Values estimated by a neural network for materials that may not exist (not first-principles results):

ML-r²SCAN+U predicts that NiIrF6 [P-31c] (remark: without LO-TO splitting) has a top optical phonon of 635 cm⁻¹.

ML-r²SCAN with HSE06's shift gives melt-quenched amorphous Zr₀.₆Nb₀.₄O₀.₆N₁.₀₆₇ (remark: a learned potential made the glass; this method failed a lab check) an estimated Tauc gap of 2.77 eV.

ML-r²SCAN+rVV10 gives melt-quenched amorphous Si₇₅C₂₅ (ρ = 2.599 g/cm³) (remark: a learned potential made the glass) a formation energy of 0.24 eV/atom.

ML-r²SCAN with HSE06 band edges gives ScCu2Ga on β-Ga2O3(010) (remark: this method failed a lab check) an electron barrier of 0.08 eV.

an ML model of a dielectric-dependent hybrid with spin–orbit coupling gives the Y₀.₅La₀.₅ScO₃/PbGe₀.₇₅Hf₀.₂₅O₃ heterojunction, pseudomorphic on LaScO₃(001) (remark: this method failed a lab check) a hole barrier from the first layer into the second of -0.86 eV.

ML-HSE06 hybrid DFT predicts that melt-quenched amorphous 74SiO₂–26MgO (mol%) (remark: a learned potential made the glass) has an estimated gap with tail states of 5.58 eV.

ML-r2SCAN meta-GGA predicts that In₂PdO₅ [Cmcm] (T = 300 K) has an isotopically pure lattice thermal conductivity of 11.9 W/(m K).

ML-r²SCAN+rVV10 with HSE06 band edges gives the CdZnTe₂(100) [zincblende (110)]/BaSe(100) interface a valence offset (film less substrate) of 0.77 eV.

ML-r²SCAN+rVV10 gives Hf₂S(0001)/Gd₂O₃(110) (remark: this method failed a lab check) a work of separation of 1.97 J/m².

ML-r2SCAN meta-GGA predicts that NbCoMn₆ [Cm] has a plasma frequency of 1.72 eV.

ML-r2SCAN meta-GGA predicts that a v_Ge⁰ center in Y₃Cu₂Ge₃ [Cmcm] (Ge-rich regime) has a defect formation energy of 2.61 eV.

ML-r²SCAN+rVV10 with HSE06 band edges gives the AlP(110)/AlGaN₂(100) [wurtzite (11-20)] interface a valence offset (film less substrate) of 1.17 eV.